Rb2Nb3Cl9 (#12) by ML-DFT-HSE06 => predicted energy gap 1.63 eV
Li2Mg29Sn2Te32 (P-4m2) by ML-DFT-r2SCAN => modulus of elasticity in shear 13.4 GPa
monolayer MoSe2 on Nb(110) by ML-r2SCAN+rVV10 with HSE06 band edges (remark: this method failed a lab check) => n-SBH 0.76 eV
Ta0.92Sr0.08O2.38 glass by ML-r2SCAN with HSE06's shift (remark: a learned potential made the glass; this method failed a lab check) => predicted band gap energy by the Tauc method 4.67 eV
NbSiNi2Rh3 (#123) by ML-DFT-r2SCAN => orientation-averaged linear expansion coefficient α(300 K) 8.6 ×10⁻⁶ K⁻¹
Ti5Fe2Ir8Sn2Si3 (#12) by ML-r2SCAN+rVV10, quasi-harmonic to first order => mean linear thermal expansion coefficient at 300 K from r2SCAN 7.0 ×10⁻⁶ K⁻¹
Ra8Y4In12O25 (#65) by ML-DFT-r2SCAN => predicted energy gap 1.05 eV
CuFeO(OH)2F (#2) by ML-r2SCAN+U+rVV10 => electron effective mass m* 13.6 m0